Machine-learning estimates, not calculations

monoclinic HfO2 (P21/c, monoclinic), P_Hf–N_i pair
functional: ML-estimated hybrid DFT (HSE06)
remark: shallow levels aren't counted
(2+/0) transition level below the conduction band: 3.39 eV